{"formula": "ZnCoF4(010)", "sg": "Cmcm, #63", "xc": "ML-r2SCAN+rVV10", "ionization energy [eV]": 6.3}
{"formula": "BeV2O6(201)", "sg": "C2/m, #12", "xc": "ML-r2SCAN+rVV10", "ionization energy [eV]": 9.0}
{"formula": "ZnCd4Ag2B2Se9(110)", "sg": "P21, #4", "xc": "ML-r2SCAN", "ionization energy [eV]": 5.8}
{"formula": "Ba3SnTe4(013)", "sg": "Pmm2, #25", "xc": "ML-r2SCAN+rVV10", "ionization energy [eV]": 4.2}
{"formula": "Tl12Ti5O16", "sg": "I-43m", "case": "(100) surface", "xc": "ML-r2SCAN+rVV10", "ionization energy [eV]": 5.2}
{"formula": "ZnInAlS4", "sg": "I-4", "case": "(102) surface", "xc": "ML-r2SCAN+rVV10", "ionization energy [eV]": 6.4}
{"formula": "Gd4Al4O11(210)", "sg": "Pm, #6", "xc": "ML-r2SCAN+rVV10", "ionization energy [eV]": 3.7}
{"formula": "MgSnS3(11-20)", "sg": "R3c, #161", "xc": "ML-PBEsol", "ionization energy [eV]": 6.4}